Values estimated by a neural network (not calculations).

We ran ML-r²SCAN on amorphous SiO₂/HfO₂ with a mixed-oxide dipole layer (75% In, 25% Ra) (remark: a learned potential made the glass; this method failed a lab check; the HfO2 is largely crystalline) and found that its threshold-voltage change (ΔV_TH) is -0.572 V.
We ran ML-r²SCAN on amorphous SiO₂/HfO₂ with a mixed-oxide dipole layer (75% Dy, 25% Sm) (remark: a learned potential made the glass; this method failed a lab check; the HfO2 is largely crystalline) and found that its threshold-voltage change (ΔV_TH) is -0.415 V.
We ran ML-r²SCAN on amorphous SiO₂/HfO₂ with a mixed-oxide dipole layer (50% Ra, 50% Zr) (remark: a learned potential made the glass; this method failed a lab check; the HfO2 is largely crystalline) and found that its threshold-voltage change (ΔV_TH) is -0.739 V.
When amorphous SiO2/HfO2 with an oxide layer of 50% Ge and 50% Yb is calculated with ML-r²SCAN (remark: a learned potential made the glass; this method failed a lab check; the HfO2 is largely crystalline), the threshold-voltage change (ΔV_TH) is -0.124 V.
We ran ML-r²SCAN on amorphous SiO₂/HfO₂ with a mixed-oxide dipole layer (75% Ca, 25% Ac) (remark: a learned potential made the glass; this method failed a lab check; the HfO2 is largely crystalline) and found that its threshold-voltage change (ΔV_TH) is -0.830 V.
When amorphous SiO₂/HfO₂ with a mixed-oxide dipole layer (75% Gd, 25% Ga) is calculated with ML-r²SCAN (remark: a learned potential made the glass; this method failed a lab check; the HfO2 is largely crystalline), the threshold-voltage change (ΔV_TH) is -0.345 V.
We ran ML-r²SCAN on amorphous SiO2/HfO2 with an oxide layer of 75% Lu and 25% Ag (remark: a learned potential made the glass; this method failed a lab check; the HfO2 is largely crystalline) and found that its threshold-voltage change (ΔV_TH) is -0.592 V.
We ran ML-r²SCAN on amorphous SiO₂/HfO₂ with a mixed-oxide dipole layer (75% Lu, 25% B) (remark: a learned potential made the glass; this method failed a lab check; the HfO2 is largely crystalline) and found that its threshold-voltage change (ΔV_TH) is -0.204 V.
We ran ML-r²SCAN on amorphous SiO2/HfO2 with an oxide layer of 75% Ce and 25% Tl (remark: a learned potential made the glass; this method failed a lab check; the HfO2 is largely crystalline) and found that its threshold-voltage change (ΔV_TH) is -0.573 V.
When amorphous SiO2/HfO2 with an oxide layer of 75% Bi and 25% Sn is calculated with ML-r²SCAN (remark: a learned potential made the glass; this method failed a lab check; the HfO2 is largely crystalline), the threshold-voltage change (ΔV_TH) is -0.538 V.
We ran ML-r²SCAN on amorphous SiO₂/HfO₂ with a mixed-oxide dipole layer (50% Li, 50% Pm) (remark: a learned potential made the glass; this method failed a lab check; the HfO2 is largely crystalline) and found that its threshold-voltage change (ΔV_TH) is -0.725 V.
We ran ML-r²SCAN on amorphous SiO₂/HfO₂ with a mixed-oxide dipole layer (50% Ag, 50% La) (remark: a learned potential made the glass; this method failed a lab check; the HfO2 is largely crystalline) and found that its threshold-voltage change (ΔV_TH) is -0.872 V.
When amorphous SiO₂/HfO₂ with a mixed-oxide dipole layer (75% Pm, 25% La) is calculated with ML-r²SCAN (remark: a learned potential made the glass; this method failed a lab check; the HfO2 is largely crystalline), the threshold-voltage change (ΔV_TH) is -0.580 V.
We ran ML-r²SCAN on amorphous SiO2/HfO2 with an oxide layer of 75% Dy and 25% Mo (remark: a learned potential made the glass; this method failed a lab check; the HfO2 is largely crystalline) and found that its threshold-voltage change (ΔV_TH) is -0.290 V.
When amorphous SiO2/HfO2 with an oxide layer of 75% La and 25% Hg is calculated with ML-r²SCAN (remark: a learned potential made the glass; this method failed a lab check; the HfO2 is largely crystalline), the threshold-voltage change (ΔV_TH) is -0.783 V.
We ran ML-r²SCAN on amorphous SiO₂/HfO₂ with a dipole layer of Ti oxide (10.9×10¹⁴ cations/cm²) (remark: a learned potential made the glass; this method failed a lab check; the HfO2 is largely crystalline) and found that its threshold-voltage change (ΔV_TH) is -0.090 V.
When amorphous SiO₂/HfO₂ with a mixed-oxide dipole layer (50% Be, 50% Sr) is calculated with ML-r²SCAN (remark: a learned potential made the glass; this method failed a lab check; the HfO2 is largely crystalline), the threshold-voltage change (ΔV_TH) is -0.661 V.
We ran ML-r²SCAN on amorphous SiO₂/HfO₂ with a mixed-oxide dipole layer (50% Ta, 50% Y) (remark: a learned potential made the glass; this method failed a lab check; the HfO2 is largely crystalline) and found that its threshold-voltage change (ΔV_TH) is -0.194 V.
When amorphous SiO₂/HfO₂ with a mixed-oxide dipole layer (75% Ti, 25% Ag) is calculated with ML-r²SCAN (remark: a learned potential made the glass; this method failed a lab check; the HfO2 is largely crystalline), the threshold-voltage change (ΔV_TH) is -0.377 V.
We ran ML-r²SCAN on amorphous SiO2/HfO2 with an oxide layer of 75% P and 25% Ba (remark: a learned potential made the glass; this method failed a lab check; the HfO2 is largely crystalline) and found that its threshold-voltage change (ΔV_TH) is -0.749 V.
We ran ML-r²SCAN on a-SiO₂/(B,Sc)O_x/a-HfO₂ (interlayer with B:Sc = 50:50 and 10.9×10¹⁴ cations cm⁻²) (remark: a learned potential made the glass; this method failed a lab check; the HfO2 is largely crystalline) and found that its threshold-voltage change (ΔV_TH) is -0.173 V.
When amorphous SiO₂/HfO₂ with a dipole layer of Y oxide is calculated with ML-r²SCAN (remark: a learned potential made the glass; this method failed a lab check; the HfO2 is largely crystalline), the threshold-voltage change (ΔV_TH) is -0.389 V.
When amorphous SiO2/HfO2 with an oxide layer of 50% Dy and 50% Mo is calculated with ML-r²SCAN (remark: a learned potential made the glass; this method failed a lab check; the HfO2 is largely crystalline), the threshold-voltage change (ΔV_TH) is -0.237 V.
When amorphous SiO₂/HfO₂ with a mixed-oxide dipole layer (50% Ba, 50% Ge) is calculated with ML-r²SCAN (remark: a learned potential made the glass; this method failed a lab check; the HfO2 is largely crystalline), the threshold-voltage change (ΔV_TH) is -0.804 V.